Estimates, from a fitted model

Columns: ML-estimated second-order elastic constant C13 [GPa]; ML-estimated T_m [K]
Zn0.14SCd0.86 = 47 1586
sodium gallium nitride Na9GaN4 = 20 996
MgMn3CuC2O12 = 68 1180
Zr0.25Hf0.75 = 68 2159
SbCl3O = 6.5 401
Sr0.2Ca0.8O = 56 2709
Tb2S2O = 60 1968
cerium copper carbide CeCuC5 = 27 1485